Machine-learning estimates for known or invented materials:

ML-r²SCAN+rVV10 predicts that non-crystalline Si0.67P0.19Zr0.14O2.095 (remark: a learned potential made the glass) has a density of 2.62 g/cm³.

ML-r²SCAN predicts that ThCu2Ge2 (I4/mmm) has a mean linear thermal expansion at 300 K of 13.0 ppm/K.

ML-r²SCAN+rVV10 with HSE06 band edges gives the Pt(111)/ML MoS2 contact (remark: this method failed a lab check) an electron barrier of 0.88 eV.

ML-r²SCAN+rVV10 predicts that Si and Te on each other's sites in Sc4SiTe4 (C2/m) (charge: 0) has an energy to exchange two nearby atoms of 1.62 eV.

ML-r²SCAN+rVV10 gives non-crystalline AlHfSiOxNy (Al:Hf:Si = 54:29:17, O:N = 50:50) (remark: a learned potential made the glass) a Young's modulus of 175 GPa.

ML-r²SCAN+rVV10 with HSE06 band edges gives SrO2(001)/CuRhO2(10-14) a valence offset (film less substrate) of -0.85 eV.

ML-r²SCAN+rVV10 gives C13H11CuN3O5Se (P1) a bulk modulus of 17.7 GPa.

ML-r²SCAN gives non-crystalline Mg0.54Al0.4Si0.06O1.26 (remark: a learned potential made the glass) an estimated gap with tail states of 3.70 eV.